Values estimated by a neural network for possibly hypothetical materials

[ML-r2SCAN shifted to the HSE06 gap] Ce2Be2Te2HF5 (space group P-6m2, no. 187): limiting efficiency of a 0.5-micrometre-thick solar cell based on the direct absorption spectrum = 4.2 %